Properties predicted by machine learning for possibly hypothetical materials.

With ML-DFT (r2SCAN), we obtain for Zr2Co5GaPt2 (P4/mbm) a stiffness matrix element C66 of 87.9 GPa.

Calculations on Fe5Ru2 (I4/mmm) with ML-DFT (r2SCAN) yield a stiffness matrix element C66 of 111.6 GPa.

With ML-DFT (r2SCAN), we obtain for InRhCu2 (Pbcm) a stiffness matrix element C66 of 67.9 GPa.

With ML-DFT (r2SCAN), we obtain for LaZr2N3 (Immm) a stiffness matrix element C66 of 110.2 GPa.

Calculations on Y2NaTe (Pbcm) with ML-r2SCAN+rVV10 yield a stiffness matrix element C66 of 25.1 GPa.

Calculations on IrGaCo4 (I4_1/amd) with ML-DFT (r2SCAN) yield a stiffness matrix element C66 of 76.0 GPa.

Calculations on ORuIrSi2 (I-4m2) with ML-DFT (r2SCAN) yield a stiffness matrix element C66 of 123.3 GPa.

Calculations on BaSr2La (Pmm2) with ML-DFT (r2SCAN) yield a stiffness matrix element C66 of 8.7 GPa.

With ML-DFT (r2SCAN), we obtain for Ba2Au2GaSn3 (Cm) a stiffness matrix element C66 of 23.0 GPa.

With ML-DFT (r2SCAN), we obtain for V12MnSi3 (Pmmm) a stiffness matrix element C66 of 93.3 GPa.

Calculations on Ca3Zn4InCo3Ni2 (Fmm2) with ML-DFT (r2SCAN) yield a stiffness matrix element C66 of 31.1 GPa.

With ML-DFT (r2SCAN), we obtain for Sc14HfNb (Amm2) a stiffness matrix element C66 of 35.4 GPa.

With ML-DFT (r2SCAN), we obtain for Mn2V2O7 (manganese pyrovanadate) (P-1) a stiffness matrix element C66 of 36.6 GPa.

With ML-r2SCAN+rVV10, we obtain for In4Bi2Sb (I-42d) a stiffness matrix element C66 of 10.2 GPa.

Calculations on Ca2YAgN (I4/mmm) with ML-DFT (r2SCAN) yield a stiffness matrix element C66 of 33.1 GPa.

Calculations on SiMgPt (Pnma) with ML-DFT (r2SCAN) yield a stiffness matrix element C66 of 32.2 GPa.

Calculations on Mg2Ru3ZnGa4 (P-4m2) with ML-DFT (r2SCAN) yield a stiffness matrix element C66 of 61.3 GPa.

With ML-DFT (r2SCAN), we obtain for NaMg2TcN4 (Pmn2_1) a stiffness matrix element C66 of 41.1 GPa.

With ML-DFT (r2SCAN), we obtain for YMg2Pt (Cmcm) a stiffness matrix element C66 of 40.0 GPa.

With ML-DFT (r2SCAN), we obtain for BaLaPb6 (P4/mmm) a stiffness matrix element C66 of 22.8 GPa.

With ML-DFT (r2SCAN), we obtain for Zn2Ga5Os (Immm) a stiffness matrix element C66 of 55.6 GPa.

Calculations on ScPt5Ga2 (Pbam) with ML-DFT (r2SCAN) yield a stiffness matrix element C66 of 75.1 GPa.

With ML-DFT (r2SCAN), we obtain for Sr2Ir3Sb4 (Fmmm) a stiffness matrix element C66 of 28.7 GPa.

Calculations on Ba2Ag2S3 (C2/m) with ML-r2SCAN+rVV10 yield a stiffness matrix element C66 of 20.8 GPa.

With ML-DFT (r2SCAN), we obtain for BaTa4O6 (P4/mmm) a stiffness matrix element C66 of 130.4 GPa.

With ML-DFT (r2SCAN), we obtain for Ca3Sc2N4 (C2/m) a stiffness matrix element C66 of 54.2 GPa.

Calculations on Sr4Nb4O11 (Pc) with ML-DFT (r2SCAN) yield a stiffness matrix element C66 of 74.6 GPa.

Calculations on Ti2BrAl (P4/mmm) with ML-DFT (r2SCAN) yield a stiffness matrix element C66 of 71.6 GPa.

With ML-DFT (r2SCAN), we obtain for KLiS (P4/nmm) a stiffness matrix element C66 of 23.3 GPa.

Calculations on RuCu2Zn5 (I4/mmm) with ML-DFT (r2SCAN) yield a stiffness matrix element C66 of 65.6 GPa.

Calculations on MgPdPb4 (P21/c) with ML-DFT (r2SCAN) yield a stiffness matrix element C66 of 17.8 GPa.

Calculations on SrLaAlZn (P-42m) with ML-DFT (r2SCAN) yield a stiffness matrix element C66 of 32.9 GPa.